{"compound": "Rb2ZnH4", "space_group": "Pnma", "system": "In on Zn's site", "method": "ML-r2SCAN with HSE06 band edges", "remark": "further charges may be stable", "acceptor ionization energy (0/−) [eV]": 3.9}